ML estimates (not calculations):

We ran ML-r2SCAN+U on Ba$_2$Cd(SO$_3$)$_3$ (space group P$\bar{3}$1m) and found that its predicted energy gap is 4.2 eV.